Estimates for ideal, clean interfaces

[ML-predicted r2SCAN+rVV10] AgAlSe2 (101)/YSF (0001) interface: work of separation W_sep = 0.7 J m⁻²